A fitted model's guesses for known or invented materials:

K4Ra2LiPb2IO12 (C2/m)
functional: ML-r2SCAN
hole mass: 5 mₑ

glassy Ge₄₁Te₂₁S₃₈
functional: ML-r2SCAN
remark: a learned potential made the glass
static relative permittivity: 15

MgCa₃O₄ (P4/mmm, No. 123)
functional: ML-r2SCAN
CBM effective mass: 0.6 mₑ

dinickel germanide (001) [Pnma]/PtAl(100) [P2₁3] junction
functional: ML-r2SCAN+rVV10
remark: this method failed a lab check
work of separation per unit area: 3.1 J/m2

CrAl₃O₆ (R-3, No. 148)
functional: ML-r2SCAN+U
estimated band gap: 3.9 eV

CoAl(110) on ZnO(11−20) (wurtzite structure)
functional: ML-r2SCAN+rVV10
remark: this method failed a lab check
interface separation energy: 1.8 J/m2

holmium(10-11) [P6₃/mmc] contact on cadmium sulfide (10-10) [P6₃mc]
functional: ML-r2SCAN+rVV10 with HSE06 band edges
remark: this method failed a lab check; 4f levels left out
E_c − E_F at the interface: 0.0 eV

P4/mmm TiAlN2(110) [rock salt (100)] on F-43m AlAs(100)
functional: ML-r2SCAN+rVV10 with HSE06 band edges
remark: this method failed a lab check
E_c − E_F at the interface: 0.8 eV

cadmium indium telluride (CdIn₂Te₄) (I-4, No. 82), interstitial tellurium (Teᵢ) diffusion, path: the easiest
functional: ML-HSE06 on a learned potential's paths
barrier height for migration: 0.5 eV

SnAg₂TeS₂ (Imm2, No. 44), substitutional fluorine on the tellurium site
functional: ML-r2SCAN+rVV10 with HSE06 band edges
remark: further charges may be stable
(+1/0) donor level above the valence band: 0.6 eV

Os₂FeNb (P4/nmm, No. 129)
functional: ML-r2SCAN
elastic shear modulus: 120 GPa

P4/mmm K2PtCl4(001) on R-3c AlF3(11-20)
functional: ML-r2SCAN+rVV10 with HSE06 band edges
valence band discontinuity ΔE_v (positive if higher in K₂PtCl₄): 7.0 eV

Os₈Ni₇CuLa₁₆O₄₈ (P-1, No. 2)
functional: ML-r2SCAN+U
elastic shear modulus: 58 GPa

P63/mmc PdTe(0001) on P63/mmc LiO(0001)
functional: ML-r2SCAN+rVV10 with HSE06 band edges
remark: this method failed a lab check
E_c − E_F at the interface: 3.4 eV

Si0.15625Ge0.84375/Si0.9375Ge0.0625 on Si0.75Ge0.25(001)
functional: ML-HSE06 with spin–orbit coupling
remark: this method failed a lab check
conduction band discontinuity ΔE_c (positive if higher in Si₀.₉₃₇₅Ge₀.₀₆₂₅): -0.4 eV

Ba3Ga4O6(AsO4)2 (P321)
functional: ML-r2SCAN
mean κ_lat at 300 K with no phonon–isotope scattering (r2SCAN phonon BTE): 1.9 W/(m·K)